Output of a DFT surrogate for materials that may not exist (not first-principles results):

Calculations on W2CoRh (space group P4/mmm) with ML-r²SCAN yield a net spin moment of 0.00 Bohr magnetons per atom.
With ML-r²SCAN, we obtain for KPdAuSi2 (space group P4/nmm) a resistivity–mean free path product (ρλ) of 14 ×10⁻¹⁶ Ω m².
Calculations on Ba12V4Ge2CN4 (space group R-3m) with ML-r²SCAN yield a DOS at the Fermi level of 0.40 per eV per atom.
Calculations on Ba2LaPt3 (space group Cmmm) with ML-r²SCAN yield a dip reflectivity R_dip of 38 %.
With ML-r²SCAN, we obtain for Mg3ZnIn2BN3 (space group P3m1) a net spin moment of 0.00 Bohr magnetons per atom.
With ML-HSE, we obtain for Ca2PdO4 (space group P-62m) a calculated density of 4.9 g/cm³.
With ML-r²SCAN, we obtain for CrRu6Ga5 (space group R-3m) a Poisson's coefficient ν of 0.30.
Calculations on PtMgGa2 (space group P-6m2) with ML-r²SCAN yield a largest principal value of ω_p of 6.8 eV.
Calculations on Hf2ScZnIr2Pd2 (space group P4mm) with ML-r²SCAN yield a wavelength of the dip in reflectivity of 454 nm.
With ML-r²SCAN, we obtain for TlAuF4 (space group P213) (for T = 300 K) a median phonon lifetime (heat-carrying modes) of 4 ps.
With ML-HSE, we obtain for Sr2Al2Sn2O9 (space group Pbcn) an optical index n of 1.8.
Calculations on C4Ca6AlN3O5 (space group Pnma) with ML-r2SCAN+rVV10 yield an average speed of sound of 4.3 km s⁻¹.
With ML-r2SCAN+U and HSE06, we obtain for HoCaO4 (space group I4122) a maximum TSM electromechanical coupling k² of 0 %.
Calculations on CaV2TiF8 (space group P2/m) with ML-r2SCAN+U+rVV10 yield a CB1–CB2 separation of 0.3 eV.
With ML-r²SCAN, we obtain for Ni2PdPtRh2 (space group P-3m1) an isochoric specific heat capacity (298 K) of 0.23 J/(g K).
Calculations on Mg7AlO7 (space group P4/mmm) with ML-r²SCAN yield a solar absorptance of an opaque sample of 59 %.
Calculations on Cs2NpSe2Cl2 (space group I4/mmm) with ML-r2SCAN+rVV10 yield a valence-band separation E_v1 − E_v2 within the VBM spin channel of 0.12 eV.
With ML-r2SCAN+rVV10 and r2SCAN, we obtain for Li4SnS4 (space group Pnma) an electron polaron binding energy E_p of 91 meV.
With ML-r²SCAN, we obtain for Ca3Pd8Sb3 (space group C2/m) a volume-normalized absorption cross section of a small nanosphere in water (700–1350 nm) of 6.1 μm²/μm³.
With ML-r2SCAN+rVV10, we obtain for Co24VSe50 (space group C2/m) a Young's modulus (Y) of 65 GPa.
With ML-r²SCAN, we obtain for ordered MgGa4.5Al0.5 (space group P4/mmm) a localized surface plasmon resonance quality factor −ε_1/ε_2 at 633 nm of 2.7.
With ML-r2SCAN shifted to the HSE06 gap, we obtain for Pd2(SeO4)(TeO3) (space group P21) a direct absorption edge (α = 10 μm⁻¹) of 2.4 eV.
With ML-r2SCAN+rVV10, we obtain for VLa2O6 (space group P-31m) an isochoric specific heat capacity (298 K) of 0.43 J/(g K).
Calculations on RbYTe2 (space group R-3m) with ML-r2SCAN+rVV10 yield an elastic constant C12 of 16 GPa.
With ML-r2SCAN+rVV10 shifted to the HSE06 gap, we obtain for Ba2SnTe3 (space group Pm) a double refraction for 589 nm light of 0.8.
Calculations on Cs3InSb2 (space group Ibam) with ML-r2SCAN+SOC yield a spin-splitting strength α in the conduction band of 0.000 eV Å.
Calculations on SbSi2 (space group Cmcm) with ML-GGA-PBEsol yield a DOS at the Fermi level of 0.22 per eV per atom.
Calculations on Mg2Sc3SiSb5O16 (space group Pbca) with ML-r²SCAN yield a Debye temperature θ_D from the average phonon frequency of 699 K.
With ML-HSE, we obtain for the Sr2CrO3F(103) surface (space group P4/nmm) (from the bulk band edges) an EA of 0.7 eV.
With ML-r2SCAN+rVV10, we obtain for CaLa2Se4 (space group Fd-3m) (at 300 K) a percentage of lattice thermal conductivity from wave-like tunnelling of 7.
With ML-HSE06+D3, we obtain for Ga12O17 (space group P-1) a V/N of 11 Å³ per atom.
With ML-r²SCAN, we obtain for Mg14Nb12Fe3 (space group C222) a Poisson's coefficient ν of 0.29.